Output of a DFT surrogate for real and hypothetical materials (not first-principles results)

With ML-r2SCAN+rVV10, we obtain for amorphous Ge82Zr10Ta8 oxide (remark: a learned potential made the glass) a Young's modulus of 52.0 GPa. With ML-r2SCAN+rVV10, we obtain for a-Al74H26 (density 2.136 g/cm³) (remark: a learned potential made the glass) a Young's modulus of 89 GPa. Calculations on amorphous Y53Cr25H17N5 at 2.066 g/cm³ with ML-r2SCAN+rVV10 (remark: a learned potential made the glass) yield a Young's modulus of 57 GPa. With ML-r2SCAN+rVV10, we obtain for amorphous 22In2O3–31.7BaO–32.9ZnO–13.4SnO2 (mol%) (remark: a learned potential made the glass) a Young's modulus of 73 GPa. With ML-r2SCAN+rVV10, we obtain for amorphous 67B2O3–16.5Ga2O3–16.5WO3 (mol%) (remark: a learned potential made the glass) a Young's modulus of 36.4 GPa. With ML-r2SCAN+rVV10, we obtain for a-C47Sn27O26 (density 1.963 g/cm³) (remark: a learned potential made the glass) a Young's modulus of 72 GPa. With ML-r2SCAN+rVV10, we obtain for amorphous 51.5GeO2–38.1SiO2–7.2ZnO–3.1Bi2O3 (mol%) (remark: a learned potential made the glass) a Young's modulus of 50.7 GPa. With ML-r2SCAN meta-GGA, we obtain for a-Zr59Si19N10Cu12 (remark: a learned potential made the glass; the modulus is about 15% above a fully relaxed glass's) a Young's modulus of 120 GPa. With ML-r2SCAN+rVV10, we obtain for a-N25C55Y20 (density 1.324 g/cm³) (remark: a learned potential made the glass) a Young's modulus of 60 GPa. With ML-r2SCAN meta-GGA, we obtain for Ni66Co17Ta17 metallic glass (remark: a learned potential made the glass; the modulus is about 15% above a fully relaxed glass's) a Young's modulus of 146 GPa. Calculations on amorphous Ge75Bi13In8Zn4 oxide with ML-r2SCAN+rVV10 (remark: a learned potential made the glass) yield a Young's modulus of 51.2 GPa. Calculations on amorphous 48.2In2O3–33.6Al2O3–18.2SnO2 (mol%) with ML-r2SCAN+rVV10 (remark: a learned potential made the glass) yield a Young's modulus of 122 GPa. With ML-r2SCAN+rVV10, we obtain for amorphous Hf69La16Al15 oxide (remark: a learned potential made the glass) a Young's modulus of 133 GPa. With ML-r2SCAN+rVV10, we obtain for amorphous 63SiO2–15.1In2O3–13.7Ga2O3–8.2Al2O3 (mol%) (remark: a learned potential made the glass) a Young's modulus of 84 GPa. With ML-r2SCAN+rVV10, we obtain for a-C75Si25 (density 1.629 g/cm³) (remark: a learned potential made the glass) a Young's modulus of 96 GPa. Calculations on amorphous 82.4SiO2–17.6Ga2O3 (mol%) with ML-r2SCAN+rVV10 (remark: a learned potential made the glass) yield a Young's modulus of 63 GPa. Calculations on amorphous 72.5HfO2–23.8SiO2–3.6La2O3 (mol%) with ML-r2SCAN+rVV10 (remark: a learned potential made the glass) yield a Young's modulus of 119 GPa. Calculations on a-P11Ge2Te87 with ML-r2SCAN+rVV10 (remark: a learned potential made the glass) yield a Young's modulus of 19.5 GPa. Calculations on amorphous 65.6HfO2–30.2SiO2–4.2Ta2O5 (mol%) with ML-r2SCAN+rVV10 (remark: a learned potential made the glass) yield a Young's modulus of 112 GPa. Calculations on amorphous Al50Ta50 oxynitride with 63% N with ML-r2SCAN+rVV10 (remark: a learned potential made the glass) yield a Young's modulus of 164 GPa. Calculations on amorphous Al62Si23Hf15 oxynitride with 50% N with ML-r2SCAN+rVV10 (remark: a learned potential made the glass) yield a Young's modulus of 182 GPa. With ML-r2SCAN+rVV10, we obtain for amorphous 57.7Al2O3–25B2O3–9.6Na2O–7.7SrO (mol%) (remark: a learned potential made the glass) a Young's modulus of 92 GPa. Calculations on amorphous Ga50B25Pb25 oxide with ML-r2SCAN+rVV10 (remark: a learned potential made the glass) yield a Young's modulus of 51.0 GPa. With ML-r2SCAN+rVV10, we obtain for amorphous In80As12Al8 oxide (remark: a learned potential made the glass) a Young's modulus of 105 GPa. With ML-r2SCAN+rVV10, we obtain for amorphous 38.9Al2O3–38.1Ta2O5–23HfO2 (mol%) (remark: a learned potential made the glass) a Young's modulus of 118 GPa. Calculations on amorphous Ta46Nb39Hf15 oxide with ML-r2SCAN+rVV10 (remark: a learned potential made the glass) yield a Young's modulus of 84 GPa. Calculations on a-Al59N41 (density 1.854 g/cm³) with ML-r2SCAN+rVV10 (remark: a learned potential made the glass) yield a Young's modulus of 163 GPa. With ML-r2SCAN+rVV10, we obtain for amorphous 63.9SiO2–15Al2O3–14.3B2O3–6.8P2O5 (mol%) (remark: a learned potential made the glass) a Young's modulus of 59 GPa. Calculations on amorphous Sb53Ga11Ge4S32 with ML-r2SCAN+rVV10 (remark: a learned potential made the glass) yield a Young's modulus of 33.2 GPa. With ML-r2SCAN+rVV10, we obtain for amorphous 62.8BaO–18.6Nb2O5–9.6La2O3–9SiO2 (mol%) (remark: a learned potential made the glass) a Young's modulus of 49.9 GPa. Calculations on a-Si0.93Zr0.07O0.938N0.708 with ML-r2SCAN+rVV10 (remark: a learned potential made the glass) yield a Young's modulus of 144 GPa. Calculations on amorphous 34.5Ta2O5–62.1SiO2–3.4P2O5 (mol%) with ML-r2SCAN+rVV10 (remark: a learned potential made the glass) yield a Young's modulus of 73 GPa.